YRh/3C-SiC(001) Schottky junction
functional: ML-r2SCAN with HSE06 band edges
remark: this method failed a lab check
n-type barrier height: 0.52 eV

ScPt on AlSb(110)
functional: ML-r2SCAN with HSE06 band edges
remark: this method failed a lab check
n-type barrier height: 0.82 eV

Rh3Te2/CdTe(001) Schottky junction
functional: ML-r2SCAN with HSE06 band edges
remark: this method failed a lab check
n-type barrier height: 0.58 eV

Mg2Au/ZnTe(001) Schottky junction
functional: ML-r2SCAN with HSE06 band edges
remark: this method failed a lab check
n-type barrier height: 0.90 eV

YNi/AlN(0001) Schottky junction
functional: ML-r2SCAN with HSE06 band edges
remark: this method failed a lab check
n-type barrier height: 2.63 eV

Ni3B/Si(001) Schottky junction, with Al segregated at the interface
functional: ML-r2SCAN with HSE06 band edges
remark: this method failed a lab check
n-type barrier height: 0.56 eV

HfGe/CdSe(000-1) Schottky junction
functional: ML-r2SCAN with HSE06 band edges
remark: this method failed a lab check
n-type barrier height: 0.10 eV

SrVO3 on InP(110)
functional: ML-r2SCAN with HSE06 band edges
remark: this method failed a lab check
n-type barrier height: 0.29 eV